| crystal | symmetry | case | functional | remark | result |
|---|---|---|---|---|---|
| Ca3TaNb3N8 | R-3m, #166 | - | ML-r²SCAN | - | interband ε2 (1.5 eV) 0.90 |
| CoNi8Rh4 | C2/m, #12 | - | ML-r²SCAN | - | interband ε2 (3 eV) 14.2 |
| Hf3Mg8Cu4Ni5Au10 | P-4m2, #115 | - | ML-r²SCAN | - | width of hyperbolic range 0.000 eV |
| W3MnB3 | Cmcm, #63 | - | ML-r²SCAN | - | states at Fermi level with spin-orbit coupling 0.393 per eV per atom |
| Ba4Bi2O9 | P-1 | - | ML-r²SCAN | - | total infrared intensity 10401 km/mol |
| Ni2MgSnSe4 | I-42m | - | ML-r²SCAN | - | vibrational free energy (50 K) 27.5 meV/atom |
| C7H13I3HgN2 | Cc, #9 | - | ML-r²SCAN+rVV10 | - | elastic constant (C44) 3.5 GPa |
| WMoSe2S2 | P-6m2, #187 | substitutional Fe on the Mo site (Fe_{Mo}), optimal growth conditions for forming the defect | ML-r²SCAN+rVV10 with HSE06 band edges | further charges may be stable | formation energy with Fermi level at valence band top (charge +1) 1.54 eV |